A fitted model's guesses for known or invented materials (not calculations).

formula, theory, remark, electron barrier from the first layer into the second layer [eV]
In0.8125Ga0.1875As/Zn0.1875Mg0.8125S0.875Se0.125 on InSb(110), ML-HSE06 + spin-orbit coupling, this method failed a lab check, 1.07
"In0.3125Ga0.6875P/Al0.375Ga0.625As0.9375Sb0.0625 heterojunction, pseudomorphic on Hg0.125Mg0.875Te(001)", ML-HSE06 + spin-orbit coupling, this method failed a lab check, 0.09
"In0.3125Al0.5Ga0.1875As/GaAs0.3125Sb0.6875 heterojunction, pseudomorphic on Ge(110)", ML-HSE06 + spin-orbit coupling, this method failed a lab check, -0.09
"AlAs0.4375P0.5625/In0.5Al0.5P heterojunction, pseudomorphic on MgS0.75Te0.25(001)", ML-HSE06 + spin-orbit coupling, this method failed a lab check, 0.26